ML-r²SCAN predicts that AlZrTaO6 in P42nm has an ε(0) of 29.

ML-HSE gives langasite-type Sr3Ga3TaSi2O14 an ε(0) of 14.

ML-r²SCAN and r²SCAN+rVV10 gives K7In8IrS17 in P2 an ε(0) of 10.

ML-r²SCAN+U, with HSE06's ε∞ gives FrMn12Zn2O24 in R3 an ε(0) of 13.

ML-r²SCAN gives NaLi3Si6 in Pnma an ε(0) of 19.

ML-r²SCAN+U and HSE06 predicts that CoTiO3 in Cc has an ε(0) of 25.

ML-r²SCAN+rVV10 and HSE06 predicts that C15H19ClN2OS in P-1 has an ε(0) of 3.9.

ML-r²SCAN and r²SCAN+rVV10 predicts that LiIO4·3H2O in P63mc has an ε(0) of 6.1.

ML-r²SCAN gives K2ZnCl4 in Pnma an ε(0) of 6.1.

ML-PBEsol+U gives KAg5F8 in P1 an ε(0) of 14.

ML-r²SCAN predicts that BaLa2Se2F4 in Pm has an ε(0) of 16.

ML-r²SCAN and r²SCAN+rVV10 predicts that Ba2Ca2P2O in I4/mmm has an ε(0) of 21.